# Neural-network predictions for known or invented materials

When ZnAgHgPSe4 in P-3m1 is calculated with ML-r²SCAN, the m_e* is 0.214 m_0. We ran ML-r2SCAN+rVV10 on Bi4SiTe7 in P-3m1 and found that its m_e* is 0.267 m_0. We ran ML-r2SCAN+rVV10 on ordered K2In3Si3.5Ge3.5As3 in P1 and found that its m_e* is 0.215 m_0. When C9H4Cl3ILa in P-1 is calculated with ML-r2SCAN+rVV10, the m_e* is 9.4 m_0.